| Compound | Symmetry | Functional | Result |
|---|---|---|---|
| orthorhombic Li2SO4 | No. 36 | ML-r2SCAN | infrared intensity I_IR of the strongest IR-active phonon 846 km/mol |
| tetragonal Cd2Ru2O7 | No. 98 | ML-r2SCAN | mean-field transition temperature T_MF 555 K |